crystal  space group  theory  formation energy [eV/atom]
TaZn(OH)Te2·5H2O  Cm  ML-optB86b-vdW  -1.03
Mg8Pt2Au  C2/m  ML-DFT-r2SCAN  -0.54
Mn2Zn7Cu8Pd7  P-1  ML-DFT-r2SCAN  -0.30
YbIrSi  Pnma  ML-DFT-r2SCAN  -1.02